ScAl3(111) (Pm-3m) on ThS2(001) (Pnma), lattice match 2 by ML-r2SCAN+rVV10 with HSE06 band edges (remark: this method failed a lab check) -> Schottky barrier Φn 0.04 eV
ZrN(100) (Fm-3m) on AlGaN2(010) (Pmc21) [wurtzite (10-10)] by ML-r2SCAN+rVV10 with HSE06 band edges (remark: this method failed a lab check) -> Schottky barrier Φn 1.83 eV